Machine-learning estimates, not calculations

We ran estimated HSE06 on the In_Hf-Te_O pair in m-HfO2 (remark: shallow levels aren't counted) and found that its +3/+1 thermodynamic level below the CBM is 4.08 eV.